compound, symmetry, functional, remark, result
Zn3Mg2Te3Se8, R3m, ML-r2SCANh, -, estimated electronic band gap 1.19 eV
Zr(0001) on Ti-ended Ti2SC(0001) (211 MAX structure), -, ML-r2SCAN+rVV10, this method failed a lab check, interface separation energy 3.88 J/m^2